Estimated by a model fitted to DFT

Migration of interstitial F in SiC [F-43m] (3C, charge +1) was studied in ML-HSE06, where its long-range migration barrier equals 2.7 eV.